Estimates from a network trained on simulations for real and hypothetical materials

[ML-r2SCAN] Zr2In3Si2 (space group I4/m): formation enthalpy = -0.4 eV/atom
[ML-r²SCAN+U] Zn2CoTeO6 (space group R3): formation enthalpy = -1.5 eV/atom
[ML-r2SCAN] Na4B5C5 (space group Ima2): formation enthalpy = -0.1 eV/atom
[ML-r²SCAN+rVV10] HgCd4O5 (space group R3m): formation enthalpy = -1.0 eV/atom
[ML-r2SCAN] Hf2Ag4Te3O3 (space group C2): formation enthalpy = -1.4 eV/atom
[ML-r2SCAN] Na5CaH7 (space group Cmcm): formation enthalpy = -0.3 eV/atom
[ML-r²SCAN+rVV10] B2Sb (space group C2/m): formation enthalpy = 0.1 eV/atom
[ML-r2SCAN] Na2(IO3)(OH) (space group Pmn2_1): formation enthalpy = -1.2 eV/atom